Neural-network predictions for possibly hypothetical materials

We ran ML-RPBE on the (101) surface of RbIr2B2 in I4/mmm and found that its ΔE_ads(CH₃) at the RPBE level is 0.44 eV.
When the (10-14) surface of BaSbSn in P63/mmc is calculated with ML-r2SCAN meta-GGA, the E_ads of CO (r2SCAN) is -0.40 eV.
We ran ML-BEEF-vdW, on RPBE's structures on a (0001)-oriented surface of MgPd₂P in P6₃/mmc and found that its BEEF-vdW-computed energy of adsorption for CO is -0.79 eV.
When the (110) surface of ScNiRuSn in F-43m is calculated with ML-RPBE, the DFT-RPBE adsorption energy E_ads of H is -0.74 eV.
When the (150) surface of ZnSiAs2 in C222 is calculated with an ML model of the study of adsorption in HSE06+D4 (starting from r²SCAN's structures), the ΔE_ads(CO) at the HSE06-D4 level is -0.59 eV.
We ran ML-RPBE on a (114)-oriented surface of Sn₃Mn₄Ga in I4/mmm and found that its DFT-RPBE adsorption energy E_ads of O is -0.34 eV.
When a (111)-oriented surface of Sc₅Si₂Se₂ in Cmce is calculated with an ML model of the study of adsorption in HSE06+D4 (starting from r²SCAN's structures), the hydrogen adsorption energy E_ads at the HSE06-D4 level is -1.09 eV.
We ran ML-RPBE on a (313̄)-oriented surface of La₆PtSe₂S₃ in C2/m and found that its ΔE_ads(HCOO) at the RPBE level is -2.77 eV.
We ran ML-RPBE on a (021)-oriented surface of Ge₃Pt₄ in Cmmm and found that its DFT-RPBE adsorption energy E_ads of S is -0.34 eV.
We ran ML-RPBE on the (110) surface of MgAuGe in F-43m and found that its DFT-RPBE adsorption energy E_ads of H is -0.05 eV.
We ran ML-RPBE on a (110)-oriented surface of ScZrN₂ in P4/mmm and found that its DFT-RPBE adsorption energy E_ads of N is 1.19 eV.
We ran an ML model of the study of adsorption in HSE06+D4 (starting from r²SCAN's structures) on a (001)-oriented surface of LiTbSb₂ in P4/nmm and found that its ΔE_ads(OH) at the HSE06-D4 level is -1.34 eV.
We ran ML-BEEF-vdW, on RPBE's structures on a (010)-oriented surface of Y₂RhZn₃ in Cm and found that its H adsorption energy (BEEF-vdW) is -0.58 eV.
When a (100)-oriented surface of DyCuSn₄ in Cmmm is calculated with ML-r2SCAN meta-GGA, the r²SCAN adsorption energy of O is -1.13 eV.
When the (0001) surface of Co15Au5N4 in P-3m1 is calculated with ML-RPBE, the DFT-RPBE adsorption energy E_ads of N is 2.00 eV.
We ran ML-RPBE on a (221̄)-oriented surface of Nb₅Te₈ in C2/m and found that its DFT-RPBE adsorption energy E_ads of H is 0.18 eV.
When the (001) surface of Ni2NbO3 in P4/mmm is calculated with ML-RPBE, the DFT-RPBE adsorption energy E_ads of N is -0.27 eV.
When a (101̄0)-oriented surface of Zr₅Pd₃Si in P6̄2m is calculated with ML-r2SCAN meta-GGA, the E_ads of HCOO (r2SCAN) is -3.88 eV.
When the (021) surface of SrCoAs2 in Cmcm is calculated with ML-r2SCAN meta-GGA, the r²SCAN adsorption energy of H is -0.30 eV.
When the (10-10) surface of BiGe2O6 in P321 is calculated with ML-r2SCAN meta-GGA, the r²SCAN adsorption energy of H is -1.82 eV.
When a (011̄2)-oriented surface of CdInGaGeN₄ in R3 is calculated with ML-RPBE, the DFT-RPBE adsorption energy E_ads of N is 1.83 eV.
When a (102)-oriented surface of VRh₃Pt₁₂ in P4/mmm is calculated with ML-RPBE, the DFT-RPBE adsorption energy E_ads of N is -0.55 eV.
We ran ML-RPBE on a (100)-oriented surface of ErFeN₂ in Amm2 and found that its DFT-RPBE adsorption energy E_ads of H is -0.75 eV.
We ran an ML model of the study of adsorption in HSE06 (starting from r²SCAN's structures) on a (102)-oriented surface of GaSe in Pbca and found that its HSE06 adsorption energy of CO is -0.13 eV.